Estimated by a model fitted to DFT

1. HfO2 (Pca21), Sr on Hf's site next to interstitial Cr: ML-estimated DFT-HSE06 pair binding energy (isolated defects minus complex) for (Sr_Hf-Cr_i)³⁺ from Sr_Hf⁰ + Cr_i³⁺ 1.22 eV